ML-r2SCAN+rVV10 gives the (110) face of tetragonal Al<sub>3</sub>GaSb<sub>4</sub> (No. 121) a surface energy of 0.8 J/m2.
ML-r2SCAN+rVV10 predicts that Pnma Cr3C2(001) on P21/c HfO2(10-1) (remark: this method failed a lab check) has a work of separation of 2.1 J/m².
ML-HSE06 hybrid DFT predicts that the (001) face of monoclinic AsBa<sub>2</sub>NZn (No. 11) (from the bulk band edges) has an ionization energy of 2.3 eV.
ML-r2SCAN meta-GGA gives monoclinic Ac<sub>3</sub>FO<sub>8</sub>Si<sub>2</sub> (No. 15) (remark: without LO-TO splitting) a top optical phonon of 984 cm-1.
ML-r2SCAN+rVV10 predicts that triclinic C<sub>10</sub>H<sub>11</sub>Cl<sub>4</sub>CuN<sub>3</sub> (No. 2) has a hole mass of 12 m_e.
ML-HSE06 hybrid DFT gives the point defect Mg<sub>Mn</sub> in orthorhombic MnO<sub>3</sub>Sr<sub>2</sub> (No. 44) (remark: further charges may be stable) a transition level above valence band (+1/0) of 0.4 eV.
ML-r2SCAN and r2SCAN+rVV10 gives orthorhombic S<sub>3</sub>SnSr<sub>2</sub> (No. 71) an electronic permittivity of 7.1.
ML-r2SCAN meta-GGA gives rhombohedral B<sub>3</sub>NaSi (No. 166) a shear modulus of 85 GPa.
ML-r2SCAN meta-GGA predicts that monoclinic AgAuOs<sub>4</sub>Pd<sub>6</sub>Si<sub>4</sub>Y<sub>8</sub> (No. 6) has a predicted band gap of 0.0 eV.
ML-B3LYP gives trigonal BeMgO<sub>2</sub> (No. 156) (remark: without LO-TO splitting) a top optical phonon of 792 cm-1.
ML-r2SCAN meta-GGA predicts that monoclinic As<sub>2</sub>BaO<sub>6</sub> (No. 12) has an electronic permittivity of 3.3.
ML-r2SCAN+rVV10 predicts that bilayer NbRuTe4 (remark: this method failed a lab check) has a work of separation of 0.37 J/m².
ML-r2SCAN+U gives orthorhombic La<sub>4</sub>Ni<sub>2</sub>O<sub>17</sub>Ta<sub>2</sub>V<sub>2</sub> (No. 62) (at a temperature of 300 K) an isotopically pure lattice thermal conductivity of 2.8 W/(m K).
ML-r2SCAN meta-GGA gives the a-SiO<sub>2</sub>/a-HfO<sub>2</sub> interface with Bi–Ge oxide interlayer (cation ratio 75:25) (remark: a learned potential made the glass; this method failed a lab check; the HfO2 is largely crystalline) a threshold shift of -0.62 V.
ML-r2SCAN+rVV10 gives Ge<sub>3</sub>N<sub>4</sub>(10-10) on a TiGa<sub>3</sub>(001) substrate (remark: this method failed a lab check) a work of separation of 2.7 J/m².
ML-HSE06 + spin-orbit coupling gives In0.25Al0.75As0.625Sb0.375/In0.75Al0.25As on In0.75Al0.25As(110) (remark: this method failed a lab check) an electron barrier from the first layer into the second of -0.8 eV.
ML-r2SCAN with HSE06's shift gives glassy (Bi<sub>0.55</sub>Sc<sub>0.45</sub>)<sub>2</sub>O<sub>3</sub> (remark: a learned potential made the glass; this method failed a lab check) a predicted Tauc gap of 3.4 eV.
ML-r2SCAN meta-GGA predicts that orthorhombic Li<sub>2</sub>MgTi<sub>2</sub> (No. 71) has a plasma frequency of 2.6 eV.
ML-r2SCAN, quasi-harmonic to first order predicts that orthorhombic Cu<sub>3</sub>P (No. 59) has a mean linear thermal expansion at 300 K by r2SCAN of 21 10⁻⁶/K.
ML-r2SCAN meta-GGA gives triclinic CsRb<sub>3</sub>Sn<sub>2</sub>Zn<sub>2</sub> (No. 1) a predicted band gap of 0.7 eV.
ML-r2SCAN+rVV10 gives bilayer HVCl4 (remark: this method failed a lab check) a work of separation of 0.19 J/m².
an ML model of a learned potential predicts that glassy Si-Y-Al-O (cation ratio Si:Y:Al = 73:19:8) has a density of 2.8 g/cm³.
ML-r2SCAN+rVV10 predicts that a neutral O vacancy in Sr2GaRuO6 (Fm-3m) (O-rich) has a defect formation energy of 3.7 eV.
ML-r2SCAN+rVV10 predicts that monoclinic I<sub>3</sub>NTb<sub>2</sub> (No. 12) has a bulk modulus of 26 GPa.